AlGaIrNi (P4mm, no. 99), (0 0 1) surface by ML-RPBE => RPBE adsorption energy of N 0.34 eV
Ga6Mn5 (C2/m, no. 12), (4 0 1) surface by ML-r2SCAN => r²SCAN adsorption energy of S -1.64 eV
CeAu5Al2 (I4/mmm), (001) surface by ML-RPBE => RPBE adsorption energy of OH -0.68 eV
BiCaMgO4 (Imma, no. 74), (0 1 1) surface by ML-r2SCAN => r²SCAN adsorption energy of F -0.45 eV
Fe5Pt3 (P4/mmm, no. 123), (1 1 1) surface by ML-RPBE => RPBE adsorption energy of N -0.31 eV
GeRb2Se2Te (C2/m, no. 12), (4 0 -1) surface by an ML model of the study of adsorption in HSE06 (starting from r2SCAN+rVV10's structures) => energy of sulfur adsorption with the Heyd–Scuseria–Ernzerhof (HSE06) functional 0.45 eV
CuGa3Hf (Cmcm, no. 63), (0 2 1) surface by ML-RPBE => RPBE adsorption energy of CO -1.02 eV
As7Mn6Pt16 (Fm-3m, no. 225), (1 1 1) surface by ML-r2SCAN => r²SCAN adsorption energy of H -0.61 eV
Hf4ZrC5 (I4/m), (110) surface by an ML model of the study of adsorption in HSE06 (starting from r2SCAN's structures) => energy of hydrogen adsorption with the Heyd–Scuseria–Ernzerhof (HSE06) functional -0.84 eV
HfZrSi (P-62m), (10-10) surface by ML-RPBE => RPBE adsorption energy of S -3.40 eV
PtZr3 (Pm-3n, no. 223), (2 1 0) surface by ML-RPBE => RPBE adsorption energy of H -0.94 eV
B8Ti3W4 (Immm, no. 71), (1 1 2) surface by an ML model of the study of adsorption in HSE06 (starting from r2SCAN's structures) => energy of oxygen adsorption with the Heyd–Scuseria–Ernzerhof (HSE06) functional -1.50 eV